| Compound | Symmetry | Case | Functional | Remark | Result |
|---|---|---|---|---|---|
| orthorhombic ZnBaO<sub>2</sub> | No. 33 | - | ML-HSE06, on the structure from r2SCAN | - | electronic contribution to the relative permittivity at the HSE06 level 3.6 |
| cubic V | No. 229 | dilute solid solution of platinum | ML-r2SCAN | - | impurity solution energy relative to its pure element -2.3 eV |
| amorphous Se<sub>77</sub>Te<sub>21</sub>Ge<sub>2</sub> | - | - | ML-r2SCAN with HSE06's shift | a learned potential made the glass; this method failed a lab check | estimated Tauc gap 1.0 eV |
| Pt<sub>3</sub>Sn(111) on baddeleyite-type ZrO<sub>2</sub>(001) | - | - | ML-r2SCAN+rVV10 with HSE06 band edges | - | Schottky barrier height for electrons 1.7 eV |